Machine-learning estimates, not calculations

| Crystal | Theory | Remark | Work of interfacial separation per unit area [J m-2] |
|---|---|---|---|
| Zr(0001)/Pd2Si(0001) interface | ML-estimated r²SCAN+rVV10 | this method has passed no lab check, and failed one on pairs that react | 3.8 |
| Ir(001)/YAlO3(001) interface | ML-estimated r²SCAN+rVV10 | this method failed a lab check: a work of adhesion's change between two substrates | 1.91 |